formula & space group & system & theory & result \\
\hline
La$_{3}$Na$_{4}$Si$_{3}$O$_{12}$Br & P$\bar{4}$3n & temperature: 300 K & ML-r2SCAN meta-GGA & κ$_{lat}$ without phonon-isotope scattering 1.37 W/m·K \\
MnIWO$_{6}$ & P$\bar{3}$1c & temperature: 300 K & ML-r2SCAN+U & κ$_{lat}$ without phonon-isotope scattering 3.4 W/m·K \\
platinum hafnium oxide Pt$_{2}$HfO$_{6}$ & P4$_{2}$/mnm & temperature: 300 & ML-r2SCAN meta-GGA & κ$_{L}$ (avg., isotopically pure, 300 K, r2SCAN-BTE) 27.1 W/m·K \\
CaSi$_{2}$S$_{5}$ & C2/m & temperature: 300 K & ML-r2SCAN+rVV10 & κ$_{lat}$ without phonon-isotope scattering 1.65 W/m·K \\
lanthanum vanadium oxide La$_{2}$V$_{2}$O$_{7}$ & P2$_{1}$ & temperature: 300 K & ML-r2SCAN meta-GGA & κ$_{lat}$ without phonon-isotope scattering 2.07 W/m·K \\
silver gold tantalum telluride Ag$_{2}$AuTaTe$_{4}$ & P$\bar{4}$2m & - & ML-r2SCAN+rVV10 & κ$_{L}$ (avg., isotopically pure, 300 K, r2SCAN-BTE) 2.10 W/m·K \\
LaAsOS2 & P21/c & at 300 K & ML-r2SCAN meta-GGA & κ$_{lat}$ without phonon-isotope scattering 2.42 W/m·K \\
calcium thorium telluride CaThTe$_{3}$ & Pnma & temperature: 300 & ML-r2SCAN meta-GGA & κ$_{L}$ (avg., isotopically pure, 300 K, r2SCAN-BTE) 0.84 W/m·K \\
FeCdAsS & Pca2$_{1}$ & temperature: 300 & ML-r2SCAN meta-GGA & κ$_{L}$ (avg., isotopically pure, 300 K, r2SCAN-BTE) 5.7 W/m·K \\
InBSb$_{2}$Se$_{6}$ & Cmc2$_{1}$ & temperature: 300 K & ML-r2SCAN+rVV10 & κ$_{lat}$ without phonon-isotope scattering 0.85 W/m·K \\
AlTe (aluminum monotelluride) & P$\bar{3}$m1 & temperature: 300 & ML-r2SCAN+rVV10 & κ$_{L}$ (avg., isotopically pure, 300 K, r2SCAN-BTE) 15.0 W/m·K \\
potassium zinc indium selenide KZnInSe$_{3}$ & Cmcm & temperature: 300 K & ML-r2SCAN meta-GGA & κ$_{lat}$ without phonon-isotope scattering 1.05 W/m·K \\
zinc cadmium selenide Zn$_{2}$CdSe$_{3}$ & Cc & - & ML-r2SCAN meta-GGA & κ$_{L}$ (avg., isotopically pure, 300 K, r2SCAN-BTE) 6.5 W/m·K \\
BeZn2Te4CO13 & P-1 & - & ML-r2SCAN meta-GGA & κ$_{L}$ (avg., isotopically pure, 300 K, r2SCAN-BTE) 2.04 W/m·K \\
ZnGaPS & R3m & at 300 K & ML-r2SCAN meta-GGA & κ$_{lat}$ without phonon-isotope scattering 33 W/m·K \\
zinc iridium selenide ZnIr$_{2}$Se$_{4}$ & Fd$\bar{3}$m & temperature: 300 K & ML-r2SCAN meta-GGA & κ$_{lat}$ without phonon-isotope scattering 18.3 W/m·K \\